A fitted model's guesses for known or invented materials:

When BaNb2O6 (0 0 1) [#99] (from the bulk band edges) is calculated with ML-r2SCAN, the valence band maximum below the vacuum level is 5.49 eV.
We ran ML-r2SCAN on SrF2 (1 1 1) [#205] (from the bulk band edges) and found that its valence band maximum below the vacuum level is 8.48 eV.
When the (001) surface of In2Si15GeCS33 [P21] (from the bulk band edges) is calculated with ML-HSE06, the valence band maximum below the vacuum level is 6.92 eV.
When RbAuS5 (1 1 1) [#132] (from the bulk band edges) is calculated with ML-r2SCAN, the valence band maximum below the vacuum level is 5.13 eV.
When Si2CO6 (1 1 0) [#141] (from the bulk band edges) is calculated with ML-HSE06, the valence band maximum below the vacuum level is 9.72 eV.
When MgBe2Se3 (1 3 1) [#43] (from the bulk band edges) is calculated with ML-HSE06, the valence band maximum below the vacuum level is 6.46 eV.
We ran ML-HSE06 on K2CaThSe4 (1 3 -1) [#10] (from the bulk band edges) and found that its valence band maximum below the vacuum level is 5.19 eV.
When BaAlOF4 (0 1 0) [#43] (from the bulk band edges) is calculated with ML-HSE06, the valence band maximum below the vacuum level is 8.04 eV.
When CsUCl5 (0 1 0) [#15] (from the bulk band edges) is calculated with ML-HSE06, the valence band maximum below the vacuum level is 7.01 eV.
When La(SO4)Cl (1 0 0) [#14] (from the bulk band edges) is calculated with ML-r2SCAN, the valence band maximum below the vacuum level is 8.67 eV.
We ran ML-r2SCAN+rVV10 on AsF5 (0 1 1) [#15] (from the bulk band edges) and found that its valence band maximum below the vacuum level is 10.91 eV.
We ran ML-r2SCAN+rVV10 on Tl3PbIn3Br8 (1 1 0) [#17] (from the bulk band edges) and found that its valence band maximum below the vacuum level is 5.32 eV.
When the (001) surface of ScHf(CN3)(CN2) [P21/m] (from the bulk band edges) is calculated with ML-HSE06, the valence band maximum below the vacuum level is 7.22 eV.
When the (001) surface of ZnIn2TeS3 [P2/m] (from the bulk band edges) is calculated with ML-r2SCAN+rVV10, the valence band maximum below the vacuum level is 6.03 eV.
When Ca2GdCl7 (1 0 2) [#14] (from the bulk band edges) is calculated with ML-r2SCAN+rVV10, the valence band maximum below the vacuum level is 7.96 eV.
We ran ML-HSE06 on Cs3Sr5Mg3ZnP7 (2 2 -1) [#13] (from the bulk band edges) and found that its valence band maximum below the vacuum level is 3.09 eV.
When V2W3O14 (01-12) [#166] (from the bulk band edges) is calculated with ML-HSE06, the valence band maximum below the vacuum level is 9.72 eV.
We ran ML-HSE06 on Mg4TeSe2S (1 1 4) [#115] (from the bulk band edges) and found that its valence band maximum below the vacuum level is 6.15 eV.
We ran ML-r2SCAN on Rb2ThGeSe2O9 (10-14) [#166] (from the bulk band edges) and found that its valence band maximum below the vacuum level is 5.84 eV.
When the (112) surface of ZnAl2Se4 [I-4] (from the bulk band edges) is calculated with ML-HSE06, the valence band maximum below the vacuum level is 7.29 eV.
When Sr3PuO6 (21-34) [#148] (from the bulk band edges) is calculated with ML-r2SCAN, the valence band maximum below the vacuum level is 3.85 eV.
When the (10-10) surface of Si3N4 [P3] (from the bulk band edges) is calculated with ML-HSE06, the valence band maximum below the vacuum level is 7.06 eV.
We ran ML-HSE06 on the (102) surface of Li2MgAl4Te8 [P-4] (from the bulk band edges) and found that its valence band maximum below the vacuum level is 6.27 eV.
We ran ML-r2SCAN on AgNbO4 (0 0 1) [#13] (from the bulk band edges) and found that its valence band maximum below the vacuum level is 7.24 eV.